# Values estimated by a neural network (not calculations)

With ML-r2SCAN meta-GGA, we obtain for ScGaSiO5(100) surface (Pnnm) (from the bulk band edges) an ionization energy of 7.65 eV.
With ML-r2SCAN meta-GGA, we obtain for CaLaAgSe2S (Pnma) a mean lattice thermal conductivity with one isotope of each element at 300 K by the Boltzmann equation in r2SCAN of 1.12 W/(m K).
With ML-r2SCAN+rVV10, we obtain for LaAsTe(001) deposited on Gd2O3(110) (remark: this method failed a lab check) a work of separation of 1.13 J/m².
Calculations on K2ZrGe2O6(111) surface (C2/m) (from the bulk band edges) with ML-r2SCAN meta-GGA yield an ionization energy of 5.10 eV.
Calculations on Ba2Ag2Se3 (C2/m) with ML-r2SCAN and r2SCAN+rVV10 yield a static dielectric constant of 13.9.
With ML-r2SCAN and r2SCAN+rVV10, we obtain for Ra4BiPO (I4mm) a static dielectric constant of 28.7.
With an ML model of a learned potential, we obtain for Al12.6La9.7Ge7.6Ta6.1O64 glass a density of 5.14 g/cm³.
Calculations on a ZnO(10-10)/InSb(110) stack, fit 3 with ML-r2SCAN+rVV10 with HSE06 band edges yield a valence offset (film less substrate) of -2.25 eV.
With ML-r2SCAN with HSE06's shift, we obtain for amorphous Cr79Ga21 oxide (remark: a learned potential made the glass; this method failed a lab check) an estimated Tauc gap of 3.78 eV.
With ML-r2SCAN+rVV10 with HSE06 band edges, we obtain for a film of Hf3Te2(001) on KF(100), fit 2 (remark: this method failed a lab check) an electron barrier of 4.58 eV.
Calculations on the (010) surface of Zr2CuSi (P21/c) with ML-r2SCAN meta-GGA yield a surface energy of 1.97 J/m2.
With ML-r2SCAN meta-GGA, we obtain for InYO2(CN2) (P3m1) a static dielectric constant of 10.4.
With ML-HSE06 hybrid DFT, we obtain for BaGaO(BO3) (Pccn) (remark: without LO-TO splitting) a highest zone-center phonon frequency of 1377 cm-1.
With ML-r2SCAN meta-GGA, we obtain for Pd5S4 (I-42m) a plasma frequency of 2.58 eV.
With ML-r2SCAN meta-GGA, we obtain for K8HfSi6O18 (R-3m) a shear modulus of 40.1 GPa.
With ML-r2SCAN+rVV10, we obtain for Na3Y3HfSe8 (R-3m) a hole mass of 0.76 m_e.
Calculations on Ba3CeScS6 (R-3c) with ML-r2SCAN meta-GGA (remark: without LO-TO splitting) yield a highest zone-center phonon frequency of 317 cm-1.
Calculations on MnIn4P4S (R3m) with ML-HSE06+D3 yield an estimated band gap of 1.59 eV.
Calculations on Ba3Rh2(0001) surface (P-3m1) with ML-r2SCAN meta-GGA yield a surface energy of 0.21 J/m2.
Calculations on BAsO4 (I-4) (300 K) with ML-r2SCAN meta-GGA yield an isotopically pure lattice thermal conductivity of 45 W/(m K).
With ML-r2SCAN meta-GGA, we obtain for Cs4VSe4(001) surface (P42/nmc) an ionization energy of 2.15 eV.
With ML-HSE06 + SOC, we obtain for an AlGaSb (Al content 56.25%)/In0.375Ga0.625As0.4375Sb0.5625 heterostructure grown on AlSb(001) (remark: this method failed a lab check) an electron barrier from the first layer into the second of -0.94 eV.
Calculations on YbAl2Cl8 (I41/acd) with ML-r2SCAN+rVV10 yield a hole mass of 48 m_e.
Calculations on In2TaO5 (Cc) with an ML model of an optimally tuned hybrid with spin-orbit coupling yield an estimated band gap of 3.10 eV.